Rough figures, taken from calculations and perturbed at random.

The short answer is that the approximate HSE06+SOC hole barrier from the first layer into the second for InP/Zn0.5625Mg0.4375S0.4375Te0.5625, strained to InP (110) is 0.0 eV.
Applied to SiGe (Ge content 15.625%)/SiSn (Sn content 3.125%), strained to Si0.75Ge0.25 (001), approximate HSE06+SOC gives the hole barrier from the first layer into the second as -0.29 eV.
The approximate HSE06+SOC hole barrier from the first layer into the second for InAsP (P content 87.5%)/In0.6875Al0.3125As0.75P0.25, strained to InP (001) is -0.02 eV.
Approximate dielectric-dependent hybrid+SOC hole barrier from the first layer into the second for β-(Al0.375Ga0.625)2O3/β-AlGaO3, strained to β-Al0.75Ga1.25O3 (010) (remark: this method failed a lab check: barrier for holes): about 0.01 eV.
We consider MgSTe (Te content 37.5%)/Hg0.375Cd0.625S0.9375Se0.0625, strained to InP (001), for which the approximate HSE06+SOC hole barrier from the first layer into the second is about 0.64 eV.
Going by approximate HSE06+SOC, the hole barrier from the first layer into the second for Si/Si0.71875Ge0.28125 on Si(110) should be about -0.19 eV.
